C12H18ClIrO (P-1) by ML-r²SCAN => E_f -0.16 eV/atom
Zr2Ni7 (C2/m), (111) surface by ML-r²SCAN => E_surf 2.38 J/m^2
Si0.75Ge0.15625Sn0.09375/Al0.5Ga0.5As on Ge(001) by ML-HSE06 with spin–orbit coupling (remark: this method failed a lab check) => valence band lineup (Si0.75Ge0.15625Sn0.09375 measured from Al0.5Ga0.5As) 0.40 eV
Mg6Sc11Ta9C11 (P3m1) by ML-r²SCAN => Drude plasma energy ħΩ_p 2.31 eV
NbFe5Al4 (P4/mmm) by ML-r²SCAN => Drude plasma energy ħΩ_p 2.42 eV
Fe3Al9Sn (P6_3/mmc) by ML-r²SCAN => predicted band-gap energy 0.00 eV
Cs4Th2Ga5Pd5 (Cmce) by ML-r²SCAN => G 9.3 GPa
LaAl10Cu2SnSb3Pd36 (P4/nmm) by ML-r²SCAN => K_0 163 GPa
a-Hf0.6Ta0.4O2.2/GaN gate stack by ML-r2SCAN with hybrid band edges (remark: a learned potential made the glass; this method failed a lab check) => conduction-band offset ΔE_c (Hf0.6Ta0.4O2.2 relative to GaN) 1.59 eV
Sr3(BH4)3(BO3) (Cmc21), Sr migration by the interstitial mechanism, charge: 2, path: the easiest by ML-HSE06 on a learned potential's paths => migration barrier 1.95 eV
a-(SiO2)0.81(Y2O3)0.101(Al2O3)0.089 by ML-r2SCAN+rVV10 (remark: a learned potential made the glass) => ΔE_f -3.14 eV/atom
a-Si0.56Mg0.44O0.78N0.52 by an ML model of a learned potential => dens. 2.79 g cm⁻³